These calculated values have been blurred a little, so none is exact

Q: What does approximate HSE06 give for a F atom occupying a N site next to F substituting for N in wurtzite GaN [P63mc]?
A: The binding energy (positive if they attract) (F_N(+2) + F_N(+2) → F_N–F_N(+4)) is -1.53 eV.

Task: estimate the approximate HSE06 result for an oxygen atom occupying a fluorine site beside sodium substituting for calcium in fluorite CaF2.
Answer: pair binding energy (Na_Ca(-1) + O_F(-1) → Na_Ca–O_F(-2)) -1 eV

Task: estimate the approximate HSE06 result for the 1NN complex of a single C atom replacing N with substitutional O on the N site in β-Si3N4 [P63/m] (remark: C_N–O_N(-1) has rearranged away from the named sites; the host may rearrange around C_N–O_N(-1); the host may rearrange around O_N(0)).
Answer: pair binding energy at total charge -1 0.44 eV

Task: estimate the approximate HSE06 result for nitrogen at an oxygen site beside nitrogen at an oxygen site in rock-salt MgO.
Answer: binding energy, neutral complex from neutral partners -0.04 eV